Surrogate-model predictions (not simulated directly):

With ML-DFT-r2SCAN, we obtain for Sr6Cr2RuO12 [C2/m, #12] a cohesive energy (E_coh) of 5.51 eV per atom.